Approximate values from a learned model

ML-r²SCAN run on K3Hf2MoAs3 [No. 176] (remark: without LO-TO splitting) finished: ω_max(Γ) = 267 cm⁻¹